Neural-network predictions for materials that may not exist (not calculations).

ML-r²SCAN+U run on Cu1 Mg1 Ni2 O4 (#12) (remark: without LO-TO splitting) finished: maximum zone-center phonon frequency (no LO-TO splitting) = 556 cm^-1
ML-HSE06 run on ordered CuScTe0.5Se1.5 (#4) (remark: without LO-TO splitting) finished: maximum zone-center phonon frequency (no LO-TO splitting) = 276 cm^-1